Machine-learning estimates, not calculations

Calculations on the complex formed by a substitutional Si impurity at the N site and a substitutional Y impurity at the Ga site (Si_N–Y_Ga) in wurtzite GaN (P63mc) with surrogate hybrid DFT (HSE06) yield a binding energy (positive if they attract) (Si_N(+3) + Y_Ga(0) → Si_N–Y_Ga(+3)) of 0.87 eV. With ML-predicted hybrid DFT (HSE06), we obtain for Cd on Ge's site next to Fe on Ge's site in rutile GeO2 (P42/mnm) a binding energy (positive if they attract) (Cd_Ge(0) + Fe_Ge(0) → Cd_Ge–Fe_Ge(0)) of 1.13 eV. Calculations on the complex formed by a substitutional N impurity at the O site and a substitutional Se impurity at the O site (N_O–Se_O) in low quartz (SiO2) with ML-hybrid DFT (HSE06) yield a binding energy (positive if they attract) (N_O(0) + Se_O(+1) → N_O–Se_O(+1)) of 1.76 eV. With estimated hybrid DFT (HSE06), we obtain for the complex formed by a substitutional Si impurity at the Hf site and the Li interstitial (Si_Hf–Li_i) in monoclinic HfO2 a binding energy (positive if they attract) (Fermi level at the conduction band's bottom) of 0.91 eV. Calculations on C on Sn's site next to a vacancy of Sn in α-SnO (P4/nmm) with ML-estimated hybrid DFT (HSE06) yield a binding energy (positive if they attract) (between neutral defects) of 1.92 eV. With ML-predicted hybrid DFT (HSE06), we obtain for Be on Ge's site next to interstitial C in zinc-blende SiGe (F-43m) (an ordered alloy) a binding energy (positive if they attract) (between neutral defects) of 2.1 eV. With ML-hybrid DFT (HSE06), we obtain for the complex formed by a substitutional In impurity at the Zn site and a substitutional Si impurity at the Zn site (In_Zn–Si_Zn) in zinc-blende ZnSe a binding energy (positive if they attract) (In_Zn(+1) + Si_Zn(0) → In_Zn–Si_Zn(+1)) of 0.3 eV. With ML-predicted hybrid DFT (HSE06), we obtain for the complex formed by a substitutional Mg impurity at the Y site and the Na interstitial (Mg_Y–Na_i) in cubic Y2O3 a binding energy (positive if they attract) (Mg_Y(0) + Na_i(+1) → Mg_Y–Na_i(+1)) of 0.47 eV. Calculations on the complex formed by a substitutional Si impurity at the O site and a substitutional Te impurity at the O site (Si_O–Te_O) in antiferrodistortive TiSrO3 with ML-estimated hybrid DFT (HSE06) yield a binding energy (positive if they attract) (Si_O(0) + Te_O(0) → Si_O–Te_O(0)) of 0.65 eV. With ML-estimated hybrid DFT (HSE06), we obtain for Hf on In's site next to Lu on In's site in bixbyite In2O3 (Ia-3) a binding energy (positive if they attract) (between neutral defects) of 0.06 eV. Calculations on Ge on La's site next to Y on La's site in rhombohedral LaAlO3 (R-3c) with surrogate hybrid DFT (HSE06) yield a binding energy (positive if they attract) (between neutral defects) of 0.02 eV. Calculations on interstitial Cl next to interstitial Cr in diamond cubic Si (Fd-3m) with ML-predicted hybrid DFT (HSE06) yield a binding energy (positive if they attract) (Fermi level at the conduction band's bottom) of 1.07 eV.